crystal, symmetry, case, functional, remark, result
Al₃As₂CuTe₂, "P4̄m2, tetragonal", temperature: 300 K, ML-r2SCAN+rVV10, -, volumetric specific heat at constant volume 1.5 MJ/(m³ K)
cubic Nb₃Sn(100)/antifluorite Mg₂Si(111), -, -, ML-r2SCAN+rVV10, -, minimum interfacial distance 2.6 angstrom
TiRu on SiGe(110), -, -, ML-r2SCAN with HSE06 band edges, this method failed a lab check, Schottky barrier to the valence band 0.4 eV
Ba₂BeN₄W, "Fddd, orthorhombic", temperature: 300 K, ML-r²SCAN, -, lattice thermal diffusivity αL 1.4 mm²/s
B₁₂Cu₂Sc₅, "C2/m, monoclinic", -, ML-r²SCAN, -, density of states at the Fermi level 0.26 per eV per atom
SrSc2NiRh2Sn3, Pmm2, -, ML-r²SCAN, -, smallest eigenvalue of the unscreened plasma frequency tensor 2.1 eV
RbBa2F5, I4/mcm, -, ML-r2SCAN+rVV10, -, electron mass m* in the basal (ab) plane 0.6 m0
CaCuSeF, P4/nmm, -, ML-r²SCAN, -, stiffness matrix element C11 141 GPa
Ba₃CaCo₈O₇S₂₁Si₈, "C2/c, monoclinic", -, ML-r2SCAN+U, -, Curie–Weiss temperature -44 K
tetragonal Sn(101)/cubic NiAl(110), -, -, ML-r2SCAN+rVV10, -, V_CPD -0.7 eV
Ba₈MnO₁₆Ti₃, "P6₃22, hexagonal", -, ML-r²SCAN, -, stiffness matrix element C13 55 GPa
triclinic CaGe₂O₅, -, "interstitial H atom (Hᵢ), under the most favorable growth conditions for the defect", ML-r2SCAN with HSE06 band edges, further charges may be stable, "E_f(q = -1, EF = E_VBM) 6.3 eV"
Br₆PbRb₂Sn, "P4/mmm, tetragonal", -, ML-r2SCAN+rVV10 shifted to the HSE06 gap, -, estimated blueshift of the absorption onset from the bandgap 0.04 eV
Ga₂Pd₅Pt₄Si₄Sn₁₈, "Pm, monoclinic", -, ML-r²SCAN, -, energy width ΔE of the hyperbolic window 0.00 eV
CuIn₃Pd₄, "P4/mmm, tetragonal", -, ML-r²SCAN, -, Curie–Weiss temperature 77 K
IrMnSiTi, "F4̄3m, cubic", -, ML-r²SCAN, -, maximum phonon frequency 411 cm^-1
BiNdO₆Zn₂, "R3, rhombohedral", -, ML-r2SCAN shifted to the HSE06 gap, -, refractive index perpendicular to the c axis at 589 nm 2.3
As₆Ba₂Ca₂CdZn₄, "P1, triclinic", -, ML-r2SCAN shifted to the HSE06 gap, -, RI (long-wavelength limit) 3.3
Ge₁₄H₂₈O₈P₂, "Pbcn, orthorhombic", -, ML-r2SCAN+rVV10 shifted to the HSE06 gap, -, RI (long-wavelength limit) 1.9
rubidium pertechnetate (RbTcO₄), "Pnma, orthorhombic", -, ML-r2SCAN+SOC, -, r²SCAN bandgap including SOC 3.9 eV
Br₆CrSr₂, "C2/m, monoclinic", -, ML-r2SCAN+rVV10 shifted to the HSE06 gap, -, Δn at 589 nm 0.06
IrAs2, Fm-3m, -, ML-r²SCAN, -, Poisson ratio 0.32
CaNiSnO4, P4122, -, ML-r²SCAN, -, largest local moment 1.7 μ_B
KHo2CuTe4, Cmcm, -, ML-r2SCAN+rVV10, -, splitting of the top two valence bands 0.05 eV